Surrogate-model predictions (not simulated directly)

Q: What does ML-r²SCAN give for Si8Zn2Al3 (Cmmm)?
A: The Im ε_inter at ħω = 2 eV is 18.

Q: What does ML-r2SCAN and r2SCAN+rVV10 give for KNaTe (Pnma)?
A: The refractive index is 2.0.

Q: What does ML-r²SCAN give for Ce2Dy4MnO12 (Pnma)?
A: The ΔE(VB1–VB2) is 0.00 eV.

Task: estimate the ML-r2SCAN with spin–orbit coupling result for ordered Mg0.8Hg0.2O (Imm2).
Answer: spin-splitting energy ΔE (CB) 0 meV

Q: What does ML-r²SCAN give for Sc4InPd5 (P4/mmm)?
A: The C33 is 167 GPa.

Task: estimate the ML-r2SCAN+rVV10 with HSE06 band edges result for P-3m1 La2O2Se(0001) on P-3m1 CaZn2P2(0001).
Answer: barrier height for electrons going from the substrate to the film 0.4 eV

Q: What does ML-r2SCAN+U give for Mn4Sn2WO10 (P21/c)?
A: The density-of-states mass of conduction electrons is 1.4 m_e.

Task: estimate the ML-r2SCAN+rVV10 result for a CoAl(110) coating on BaO(001) (remark: this method failed a lab check).
Answer: adhesion work (no more than twice the surface energy of the metal) 0.8 J m-2